Estimates, from a fitted model

# ML-estimated electrical resistivity [μΩ cm]; ML-estimated Debye temperature [kelvin]; ML-estimated average atomic volume [Å³]
tantalum iron silicide Ta4FeSi: 113, 355, 15.85
Gd4Zr3Al9Ge11: 71, 333, 19.35
C3GeNb4: 39.7, 552, 12.57
Ta0.98Re0.02: 20.2, 259, 18.04
terbium rhodium phosphide TbRh6P4: 108, 350, 14.25
cobalt nickel germanide Co1.2125Ni0.0375Ge: 100, 414, 12.81
Zr-Ti compound Zr0.91Ti0.09: 65, 264, 22.8
titanium silicide Ti2Si: 38.8, 591, 15.60